Machine-learning estimates, not calculations

- Zr2InN(0001) (P6_3/mmc) on BaMgF4(010) (Cmc2_1): surrogate r²SCAN+rVV10 (remark: this method failed a lab check: work of separation) W_sep 0.48 J m-2
- NiS(10-11) (R3m) on WN(10-10) (P-6m2): surrogate r²SCAN+rVV10 W_sep 0.88 J m-2
- W(110) on HfSi2(101) (C49 structure): surrogate r²SCAN+rVV10 (remark: this method has passed no lab check, and failed one on pairs that react) W_sep 3.95 J m-2
- NiSi2(111) (Fm-3m) on Hf5Ge3(0001) (P6_3/mcm): surrogate r²SCAN+rVV10 W_sep 3.1 J m-2
- I4/mcm W2B(001) on Pnma CaTiO3(010): surrogate r²SCAN+rVV10 (remark: this method failed a lab check: work of separation) W_sep 3.81 J m-2
- NbPd3(112) (I4/mmm) on MgTiO3(01-12) (R-3): surrogate r²SCAN+rVV10 (remark: this method failed a lab check: work of separation) W_sep 2.25 J m-2
- TmAu(111) (Pm-3m) on TaB(010) (Cmcm): surrogate r²SCAN+rVV10 W_sep 3.51 J m-2
- I4/m Nb4N5(100) on Pnma PtSi(011): surrogate r²SCAN+rVV10 W_sep 1.94 J m-2
- Co3O4(110) (Fd-3m) on GaAs(110) (F-43m): surrogate r²SCAN+rVV10 W_sep 1.44 J m-2
- Ba3SnO(110) (Pm-3m) on VTc(110) (Pm-3m): surrogate r²SCAN+rVV10 W_sep 1.27 J m-2
- Zr5Te6(10-10) (P-3m1) on PtTe(0001) (R-3m): surrogate r²SCAN+rVV10 W_sep 0.49 J m-2
- Ir2P(110) (Fm-3m) on Rb2O(110) (Fm-3m): surrogate r²SCAN+rVV10 (remark: this method failed a lab check: work of separation) W_sep 1.24 J m-2
- MgAl2O4(110) (Fd-3m) on Sr2ZnN2(001) (I4/mmm): surrogate r²SCAN+rVV10 W_sep 1.33 J m-2
- P31c Ge3N4(10-10) on Pn-3m Ag2O(110): surrogate r²SCAN+rVV10 W_sep 1.95 J m-2
- LiTl(100) (Pm-3m) on TiO2(112) (I4_1/amd): surrogate r²SCAN+rVV10 (remark: this method failed a lab check: work of separation) W_sep 1.43 J m-2
- PdCoO2(01-12) (R-3m) on RbTmO2(10-14) (R-3m): surrogate r²SCAN+rVV10 (remark: this method failed a lab check: work of separation) W_sep 1.07 J m-2
- P63/mmc ZrNi3(0001) on C2/m Y2Si2O7(010): surrogate r²SCAN+rVV10 (remark: this method failed a lab check: work of separation) W_sep 1.45 J m-2
- IrGe4(10-11) (P3_121) on PtSe2(0001) (P-3m1): surrogate r²SCAN+rVV10 W_sep 0.56 J m-2
- Zr(10-10) (P6_3/mmc) on Y3TaO7(110) (C222_1): surrogate r²SCAN+rVV10 (remark: this method failed a lab check: work of separation) W_sep 2.3 J m-2
- Ru2B3(10-10) (P6_3/mmc) on GaSb(110) (F-43m): surrogate r²SCAN+rVV10 (remark: this method failed a lab check: work of separation) W_sep 1.84 J m-2
- Co(0001) (P6_3/mmc) on BaCu2Se2(100) (Pnma): surrogate r²SCAN+rVV10 (remark: this method failed a lab check: work of separation) W_sep 2.13 J m-2
- Nb(110) deposited on andalusite-structured Al2SiO5(101): surrogate r²SCAN+rVV10 (remark: this method failed a lab check: a work of adhesion's change between two substrates) W_sep 1.59 J m-2
- Fd-3m LiZn(110) on Cmcm CaAg(111): surrogate r²SCAN+rVV10 W_sep 1.45 J m-2
- TiAl(101) (P4/mmm) on Hf(10-10) (P6_3/mmc): surrogate r²SCAN+rVV10 W_sep 3.7 J m-2
- SnF3(100) (Fm-3m) on ScNiSb(100) (F-43m): surrogate r²SCAN+rVV10 W_sep 0.91 J m-2
- LaTe(100) (Fm-3m) on Ir(100) (Fm-3m): surrogate r²SCAN+rVV10 W_sep 2.99 J m-2
- R-3m NaHoS2(10-14) on P41212 SiO2(001): surrogate r²SCAN+rVV10 W_sep 1.21 J m-2
- Na(110) deposited on β-YF3-structured YF3(001): surrogate r²SCAN+rVV10 (remark: this method failed a lab check: a work of adhesion's change between two substrates) W_sep 0.66 J m-2
- SrMg(110) (Pm-3m) on Pb2ZrTiO6(100) (I4mm) [perovskite (110)]: surrogate r²SCAN+rVV10 (remark: this method failed a lab check: work of separation) W_sep 2.34 J m-2
- Ru(10-11) (P6_3/mmc) on V(110) (Im-3m): surrogate r²SCAN+rVV10 W_sep 6.11 J m-2
- Im-3m K(110) on Imm2 Cu2SnTe3(010): surrogate r²SCAN+rVV10 W_sep 1.48 J m-2
- Sm2O2Te(103) (I4/mmm) on BiFeO3(11-20) (R3c): surrogate r²SCAN+rVV10 W_sep 1.41 J m-2